Estimates for ideal, clean interfaces

surrogate r²SCAN+rVV10 predicts that ZnRh<sub>2</sub>O<sub>4</sub>(111) (Fd-3m) with a Cd(0001) (P6<sub>3</sub>/mmc) overlayer (remark: this method failed a lab check: work of separation) has a work of separation of 1.9 J/m^2.
surrogate r²SCAN+rVV10 gives Pnnm Zr2Se(100) on P-3m1 CaZn2P2(0001) (remark: this method failed a lab check: work of separation) a work of separation of 1.1 J/m^2.
surrogate r²SCAN+rVV10 gives Rb<sub>2</sub>Se(110) (Fm-3m) with a LaZn<sub>5</sub>(10-10) (P6/mmm) overlayer (remark: this method failed a lab check: work of separation) a work of separation of 0.9 J/m^2.
surrogate r²SCAN+rVV10 predicts that Sr<sub>3</sub>SiO(100) (Pnma) with a TiNiSn(110) (F-43m) overlayer has a work of separation of 1.6 J/m^2.
surrogate r²SCAN+rVV10 predicts that Hf<sub>2</sub>Ge(101) (I4/mcm) with a Cu<sub>3</sub>Al(021) (Pmmn) overlayer has a work of separation of 3.3 J/m^2.
surrogate r²SCAN+rVV10 predicts that Ti<sub>2</sub>O<sub>3</sub>(01-12) (R-3c) with a Rh(110) (Fm-3m) overlayer has a work of separation of 3.2 J/m^2.
surrogate r²SCAN+rVV10 gives Pt(111) on top of MoO<sub>3</sub>(100) (molybdite type) (remark: this method failed a lab check: a work of adhesion's change between two substrates) a work of separation of 0.7 J/m^2.
surrogate r²SCAN+rVV10 predicts that MoB(001) (I4<sub>1</sub>/amd) with a PdHg(110) (P4/mmm) overlayer has a work of separation of 2.4 J/m^2.